| compound | symmetry | system | theory | remark | result |
|---|---|---|---|---|---|
| cubic YTi7N8 | Fm-3m | - | ML-r2SCAN, quasi-harmonic to first order | - | mean linear thermal expansion at 300 K by r2SCAN 8.1 10⁻⁶/K |
| monoclinic Li2CaThS4 | P2/m | - | ML-r2SCAN+rVV10 | - | mean lattice thermal conductivity with one isotope of each element at 300 K by the Boltzmann equation in r2SCAN 2.01 W/(m K) |
| Al0.625Ga0.375As0.8125P0.1875/In0.125Al0.0625Ga0.8125As heterojunction, strained to In0.5Al0.5As (001) | - | - | ML-HSE06 + SOC | this method failed a lab check | hole barrier from the first layer into the second -0.31 eV |
| monoclinic KHfAgSb2Te4 | Pm | - | ML-HSE06 | - | estimated band gap 0.26 eV |
| monoclinic BeAl3Ga2O7 | P2_1/c | - | ML-r²SCAN | - | static permittivity 8.1 |
| amorphous La0.6Sc0.4O1.5 on InAlAs2 | - | - | ML-r2SCAN with hybrid band edges | a learned potential made the glass; this method failed a lab check | electron barrier 1.89 eV |
| hexagonal Ir2AlN | P6_3/mmc | - | ML-r²SCAN | - | mean linear thermal expansion at 300 K 7.5 ppm/K |
| amorphous Si14.2Al13.1Ta5.6Y4.5O50.1N12.5 | - | - | an ML model of a learned potential | - | density 3.99 g/cm³ |
| Y3Si5 deposited on ZnO (000-1) | - | - | ML-r2SCAN with HSE06 band edges | this method failed a lab check | electron barrier -0.21 eV |
| GaAsSb (Sb fraction 0.9375)/Cd0.125Hg0.875S0.625Te0.375 heterojunction, strained to InP (110) | - | - | ML-HSE06 + SOC | this method failed a lab check | hole barrier from the first layer into the second 0.64 eV |
| Ag (111)/SnO2 (110) interface, fit 3 | - | - | ML-r2SCAN+rVV10 with HSE06 band edges | this method failed a lab check | electron barrier -0.21 eV |
| hexagonal Na2SiS3 | P6_3/m | (10-10) facet | ML-r2SCAN+rVV10 | - | ionization potential 5.03 eV |